# Values estimated by a neural network for known or invented materials (not calculations)

| crystal | theory | remark | result |
|---|---|---|---|
| amorphous Ge22Sb34Te7S37 | ML-HSE06 hybrid DFT | a learned potential made the glass | estimated electronic gap not counting tail states 1.6 eV |
| amorphous As15Si16Se59S10 | ML-r2SCAN+D3 | a learned potential made the glass | estimated electronic gap not counting tail states 2.0 eV |
| amorphous Si85La15 oxide | ML-r2SCAN meta-GGA | a learned potential made the glass | estimated electronic gap counting tail states 4.6 eV |
| amorphous Si72Al15Ta13 oxynitride with 35% N | ML-HSE06 hybrid DFT | a learned potential made the glass | estimated electronic gap counting tail states 3.6 eV |